Estimates for ideal, clean interfaces

Crystal  Functional  Remark  Work of separation [J/m²]
sodium(110) deposited on copper indium diselenide (110)  ML-estimated r2SCAN+rVV10  this method failed a lab check: work of separation  1.23
nickel(111)/Zr-terminated strontium zirconate (010) interface  ML-estimated r2SCAN+rVV10  this method failed a lab check: a work of adhesion's change between two substrates  1.56
manganese aluminum (001) deposited on neodymium monosulfide (100)  ML-estimated r2SCAN+rVV10  -  2.06
dimolybdenum boride (101) deposited on rhombohedral molybdenum disulfide (0001)  ML-estimated r2SCAN+rVV10  this method failed a lab check: work of separation  1.55
P42/mnm RuO2(110) on P-6m2 LiPd(0001)  ML-estimated r2SCAN+rVV10  -  3.47
Pm-3m CoGa(110) on Cc Cu2SnS3(010)  ML-estimated r2SCAN+rVV10  this method failed a lab check: work of separation  1.28
lithium fluoride (100) deposited on Ca4As2O(001)  ML-estimated r2SCAN+rVV10  -  0.44
BaNbO3(100) deposited on LuMg(100)  ML-estimated r2SCAN+rVV10  -  2.58
Pmn21 AgCd2GaS4(100) on Pnma BaCl2(100)  ML-estimated r2SCAN+rVV10  -  0.65
zinc telluride (110) deposited on cesium zirconium chloride (100)  ML-estimated r2SCAN+rVV10  -  0.14
thorium mononitride (100) deposited on tantalum hemicarbide (0001)  ML-estimated r2SCAN+rVV10  -  2.5
P-3m1 MgAl2C2(10-11) on P21/c HfO2(11-1)  ML-estimated r2SCAN+rVV10  -  1.52
rhodium(111)/diamond-type carbon(110) interface  ML-estimated r2SCAN+rVV10  this method failed its lab check  5.02
titanium carbide (100) deposited on holmium(10-10)  ML-estimated r2SCAN+rVV10  -  2.79
P42/mnm RuO2(100) on P63/mmc C(0001)  ML-estimated r2SCAN+rVV10  -  0.38
P63/mcm Zr5Si3(10-10) on Fm-3m PrH2(110)  ML-estimated r2SCAN+rVV10  -  2.26